{"compound": "Sb2O5", "space_group": "P63/mmc, No. 194", "method": "ML-HSE06", "estimated least direct gap [eV]": 2.20}
{"compound": "Ca3Sc2O5Te", "space_group": "P4/mmm, No. 123", "method": "ML-HSE06", "estimated least direct gap [eV]": 3.11}
{"compound": "Cs2TiSe4", "space_group": "C2/m, No. 12", "method": "ML-HSE06", "estimated least direct gap [eV]": 2.41}
{"compound": "Zr2MoO6", "space_group": "P-1, No. 2", "method": "ML-HSE06", "estimated least direct gap [eV]": 1.63}
{"compound": "RbMo(SO4)2", "space_group": "P-3, No. 147", "method": "ML-HSE06", "estimated least direct gap [eV]": 4.61}
{"compound": "Ca(SCN)2", "space_group": "C2/c, No. 15", "method": "ML-HSE06", "estimated least direct gap [eV]": 4.66}
{"compound": "InHICl", "space_group": "Pm, No. 6", "method": "ML-HSE06", "estimated least direct gap [eV]": 3.01}
{"compound": "RaLa2O4", "space_group": "R-3m, No. 166", "method": "ML-HSE06", "estimated least direct gap [eV]": 4.48}